amorphous Zn48Se26In20P6 oxide / ML-r2SCAN+rVV10 (remark: a learned potential made the glass) / modulus of elasticity 73 GPa
amorphous Hf57Al32Ti11 oxide / ML-r2SCAN+rVV10 (remark: a learned potential made the glass) / modulus of elasticity 151 GPa
glassy yttrium-tellurium-selenium (44 at.% Y, 16 at.% Te and 40 at.% Se) / ML-r2SCAN+rVV10 (remark: a learned potential made the glass) / modulus of elasticity 50.3 GPa
glassy Si-W-O (cation ratio Si:W = 71:29) / ML-r2SCAN+rVV10 (remark: a learned potential made the glass) / modulus of elasticity 49.4 GPa
melt-quenched amorphous zirconium-cobalt-boron (52 at.% Zr, 42 at.% Co and 6 at.% B) / ML-r²SCAN (remark: a learned potential made the glass; the modulus is about 15% above a fully relaxed glass's) / modulus of elasticity 91 GPa
amorphous Al72Hf21Si7 oxynitride with 50% N / ML-r2SCAN+rVV10 (remark: a learned potential made the glass) / modulus of elasticity 183 GPa
glassy SiB<sub>1.818</sub>C<sub>4.455</sub>N<sub>1.818</sub> (mass density 2.765 g cm⁻³) / ML-r2SCAN+rVV10 (remark: a learned potential made the glass) / modulus of elasticity 325 GPa
melt-quenched amorphous tungsten-copper-aluminum (73 at.% W, 15 at.% Cu and 12 at.% Al) / ML-r²SCAN (remark: a learned potential made the glass; the modulus is about 15% above a fully relaxed glass's) / modulus of elasticity 198 GPa
glassy Bi-Nb-Y-O (cation ratio Bi:Nb:Y = 52:39:9) / ML-r2SCAN+rVV10 (remark: a learned potential made the glass) / modulus of elasticity 60 GPa
glassy Ti-doped WO<sub>3</sub> (19 cation % Ti) / ML-r2SCAN+rVV10 (remark: a learned potential made the glass) / modulus of elasticity 42.8 GPa
glassy Ta/Zr-doped HfO<sub>2</sub> (13 cation % Ta and 7 cation % Zr) / ML-r2SCAN+rVV10 (remark: a learned potential made the glass) / modulus of elasticity 144 GPa
glassy Si<sub>16.6</sub>B<sub>14.6</sub>Al<sub>9.3</sub>O<sub>39.8</sub>N<sub>19.6</sub> / ML-r2SCAN+rVV10 (remark: a learned potential made the glass) / modulus of elasticity 106 GPa
glassy In-Si-Zn-O (cation ratio In:Si:Zn = 57:38:5) / ML-r2SCAN+rVV10 (remark: a learned potential made the glass) / modulus of elasticity 90 GPa
glassy Na-Ge-Zr-O (cation ratio Na:Ge:Zr = 47:39:14) / ML-r2SCAN+rVV10 (remark: a learned potential made the glass) / modulus of elasticity 58 GPa
glassy Ge<sub>20.6</sub>Nb<sub>12.6</sub>O<sub>54.8</sub>N<sub>12</sub> / ML-r2SCAN+rVV10 (remark: a learned potential made the glass) / modulus of elasticity 70 GPa
glassy Hf-W-Si-P-O (cation ratio Hf:W:Si:P = 33:33:28:6) / ML-r2SCAN+rVV10 (remark: a learned potential made the glass) / modulus of elasticity 56 GPa
amorphous Ga58Al42 / ML-r²SCAN (remark: a learned potential made the glass; the modulus is about 15% above a fully relaxed glass's) / modulus of elasticity 72 GPa
amorphous Al25As7Se68 / ML-r2SCAN+rVV10 (remark: a learned potential made the glass) / modulus of elasticity 23.2 GPa
glassy germanium-silicon-arsenic (31 at.% Ge, 25 at.% Si and 44 at.% As) / ML-r2SCAN+rVV10 (remark: a learned potential made the glass) / modulus of elasticity 63 GPa
glassy tantalum-silicon-nitrogen-hydrogen (62 at.% Ta, 16 at.% Si, 9 at.% N and 13 at.% H, mass density 3.048 g cm⁻³) / ML-r2SCAN+rVV10 (remark: a learned potential made the glass) / modulus of elasticity 313 GPa
amorphous La51Zr33As16 oxide / ML-r2SCAN+rVV10 (remark: a learned potential made the glass) / modulus of elasticity 90 GPa
glassy Al-Ti-O (cation ratio Al:Ti = 63:37) / ML-r2SCAN+rVV10 (remark: a learned potential made the glass) / modulus of elasticity 148 GPa
glassy Si-Ga-O (cation ratio Si:Ga = 70:30) / ML-r2SCAN+rVV10 (remark: a learned potential made the glass) / modulus of elasticity 63 GPa
glassy Zn-In-Ge-O (cation ratio Zn:In:Ge = 59:33:8) / ML-r2SCAN+rVV10 (remark: a learned potential made the glass) / modulus of elasticity 96 GPa
amorphous Si58Al23Zn19 oxide / ML-r2SCAN+rVV10 (remark: a learned potential made the glass) / modulus of elasticity 75 GPa
glassy Sr-Hf-Al-Si-O (cation ratio Sr:Hf:Al:Si = 67:17:11:5) / ML-r2SCAN+rVV10 (remark: a learned potential made the glass) / modulus of elasticity 68 GPa
melt-quenched amorphous iron-germanium-phosphorus (64 at.% Fe, 25 at.% Ge and 11 at.% P) / ML-r²SCAN (remark: a learned potential made the glass; the modulus is about 15% above a fully relaxed glass's) / modulus of elasticity 121 GPa
amorphous Cu73H10Si9O8 at 2.290 g/cm³ / ML-r2SCAN+rVV10 (remark: a learned potential made the glass) / modulus of elasticity 108 GPa
amorphous Zn43Sb41Nb16 oxide / ML-r2SCAN+rVV10 (remark: a learned potential made the glass) / modulus of elasticity 90 GPa
glassy Sn-Nb-P-In-O (cation ratio Sn:Nb:P:In = 45:38:9:8) / ML-r2SCAN+rVV10 (remark: a learned potential made the glass) / modulus of elasticity 91 GPa
amorphous W91Cu9 oxide / ML-r2SCAN+rVV10 (remark: a learned potential made the glass) / modulus of elasticity 39.4 GPa
melt-quenched amorphous molybdenum-iron-zirconium-tungsten (50 at.% Mo, 35 at.% Fe, 12 at.% Zr and 3 at.% W) / ML-r²SCAN (remark: a learned potential made the glass; the modulus is about 15% above a fully relaxed glass's) / modulus of elasticity 132 GPa